ML-r2SCAN+rVV10 predicts that Rh(111) on N-ended Ta2N(0001) (ε-Fe2N structure) (remark: this method failed a lab check) has a work of separation of 2.7 J/m².
ML-r2SCAN+rVV10 gives the interface between Mo(110) and C40-structured TaSi₂(10−11) (remark: this method failed a lab check) a work of separation of 4.3 J/m².